Estimates for ideal, clean interfaces

Task: estimate the surrogate r2SCAN+rVV10 result for a Ni$_3$Se$_2$(10$\bar{1}$1)/Ti$_9$Se$_2$(010) junction.
Answer: work of separation (WoS) 1.87 J m-2